Surrogate-model predictions

Crystal, Method, Remark, W_sep [J/m2]
P42/mnm MoO2(100) on R-3m LaCuO2(01-12), estimated r²SCAN+rVV10, this method failed a lab check: work of separation, 0.8
ErSb(100)/PtGe2(101), estimated r²SCAN+rVV10, -, 1.4
P63/mmc Hf(10-11) on R32 Ni3S2(10-11), estimated r²SCAN+rVV10, -, 3.6
HoTl(100)/TiAl(101), estimated r²SCAN+rVV10, -, 2.8
HoTl(110)/LiO(11-20), estimated r²SCAN+rVV10, this method failed a lab check: work of separation, 5.2
LiYF4(112)/Pb(001) interface, estimated r²SCAN+rVV10, this method failed a lab check: a work of adhesion's change between two substrates, 0.3
TiN(100)/TbAs(100), estimated r²SCAN+rVV10, -, 1.1
HfRu(110)/HgCdTe2(001) [zincblende (100)], estimated r²SCAN+rVV10, this method failed a lab check: work of separation, 1.8